# Predictions of a model fitted to DFT for materials that may not exist (not simulated directly)

When SnCdMgFr4H6 (Fm-3m) is calculated with ML-r2SCAN + SOC, the conduction-band spin-splitting constant α is 0.0000 eV Å.

We ran ML-r2SCAN + SOC on InBeCl3 (C2/m) and found that its conduction-band spin-splitting constant α is 0.0000 eV Å.

We ran ML-r2SCAN + SOC on MnK5O6 (C2/m) and found that its conduction-band spin-splitting constant α is 0.0000 eV Å.

We ran ML-r2SCAN + SOC on RbLaC2O6 (C2/c) and found that its conduction-band spin-splitting constant α is 0.0000 eV Å.

We ran ML-r2SCAN + SOC on Ca3Ge3MoN8 (R-3m) and found that its conduction-band spin-splitting constant α is 0.0000 eV Å.

We ran ML-r2SCAN + SOC on K3InTe3 (P21/c) and found that its conduction-band spin-splitting constant α is 0.0000 eV Å.

When Mo2RuS4 (P-1) is calculated with ML-r2SCAN + SOC, the conduction-band spin-splitting constant α is 0.0000 eV Å.

We ran ML-r2SCAN + SOC on C12H16Cl2N2O (P-1) and found that its conduction-band spin-splitting constant α is 0.0000 eV Å.

We ran ML-r2SCAN + SOC on Cs3TlTh2Po6 (Pmmn) and found that its conduction-band spin-splitting constant α is 0.0000 eV Å.

We ran ML-r2SCAN + SOC on CsAu2F7 (C2/c) and found that its conduction-band spin-splitting constant α is 0.0000 eV Å.

We ran ML-r2SCAN + SOC on Ti2Pb2K2O7 (P-3m1) and found that its conduction-band spin-splitting constant α is 0.0000 eV Å.

We ran ML-r2SCAN + SOC on Tl2MgSe2S2 (R-3m) and found that its conduction-band spin-splitting constant α is 0.0000 eV Å.

When Cu3Ga9GdN3O12 (P-1) is calculated with ML-r2SCAN + SOC, the conduction-band spin-splitting constant α is 0.0000 eV Å.

When Si4Se9 (Pca21) is calculated with ML-r2SCAN + SOC, the conduction-band spin-splitting constant α is 0.1230 eV Å.

We ran ML-r2SCAN + SOC on AuSeCl (Pnma) and found that its conduction-band spin-splitting constant α is 0.0000 eV Å.

We ran ML-r2SCAN + SOC on Pb2Hf3O8 (C2/m) and found that its conduction-band spin-splitting constant α is 0.0000 eV Å.